Machine-learning estimates, not calculations

{"formula": "rhombohedral NaErS₂(101̄4) covered by cubic RuS₂(100)", "xc": "ML-predicted r2SCAN+rVV10", "work of interfacial separation [J/m²]": 0.9}
{"formula": "CrB-type NiB(010) covered by cubic NiMnSb(111)", "xc": "ML-predicted r2SCAN+rVV10", "work of interfacial separation [J/m²]": 3.1}
{"formula": "trigonal Ti₃O(0001) covered by tetragonal TaO₂(100)", "xc": "ML-predicted r2SCAN+rVV10", "work of interfacial separation [J/m²]": 4.1}
{"formula": "hexagonal BN(0001) covered by cubic RhSi(111)", "xc": "ML-predicted r2SCAN+rVV10", "remark": "this method failed a lab check: work of separation", "work of interfacial separation [J/m²]": 0.6}
{"formula": "orthorhombic Sr₂Ta₂O₇(010) covered by cubic ZnAl₂O₄(110)", "xc": "ML-predicted r2SCAN+rVV10", "work of interfacial separation [J/m²]": 1.2}
{"formula": "tetragonal ZrS(001) covered by MoSi2-type TaNi₂(001)", "xc": "ML-predicted r2SCAN+rVV10", "work of interfacial separation [J/m²]": 2}
{"formula": "cubic ThN(111) covered by orthorhombic YGe(001)", "xc": "ML-predicted r2SCAN+rVV10", "work of interfacial separation [J/m²]": 1.9}
{"formula": "I-4 Ni3P(101) on P4/mbm Ta3B2(110)", "xc": "ML-predicted r2SCAN+rVV10", "work of interfacial separation [J/m²]": 4.8}
{"formula": "tetragonal Sr₄As₂O(001) covered by β-W(110)", "xc": "ML-predicted r2SCAN+rVV10", "remark": "this method failed a lab check: work of separation", "work of interfacial separation [J/m²]": 2}
{"formula": "Sn(100) on NbSi2(11−21) (C40 structure)", "xc": "ML-predicted r2SCAN+rVV10", "remark": "this method has passed no lab check, and failed one on pairs that react", "work of separation (WoS) [J/m²]": 1.8}
{"formula": "orthorhombic PtSi(101) covered by CsCl-type LiTl(110)", "xc": "ML-predicted r2SCAN+rVV10", "work of interfacial separation [J/m²]": 2}
{"formula": "orthorhombic AlGaN₂(010) [wurtzite (10-10)] covered by trigonal CaZn₂As₂(101̄1)", "xc": "ML-predicted r2SCAN+rVV10", "work of interfacial separation [J/m²]": 1.2}
{"formula": "TaN(101̄1) (P6̄m2) covered by cubic NiAl(111)", "xc": "ML-predicted r2SCAN+rVV10", "work of interfacial separation [J/m²]": 4}